## Zr8C3O2 in C2/m
ML-DFT (r2SCAN) results
formation energy: -1.38 eV atom⁻¹

## V5GaAl2 in P4/mmm
ML-DFT (r2SCAN) results
formation energy: -0.26 eV atom⁻¹